Estimates from a network trained on simulations for materials that may not exist (not calculations).

Formula, Method, Remark, Elastic modulus (E) [GPa]
amorphous Sn54Cr27Se19 oxide, ML-r2SCAN+rVV10, a learned potential made the glass, 78
amorphous Si0.61P0.27Zn0.12O2.02, ML-r2SCAN+rVV10, a learned potential made the glass, 56